Predictions of a model fitted to DFT for real and hypothetical materials (not calculations).

With ML-HSE06, we obtain for a (10-10)-oriented surface of La2O2S (P-3m1, no. 164) (from the bulk band edges) a VBM depth below vacuum of 6.24 eV.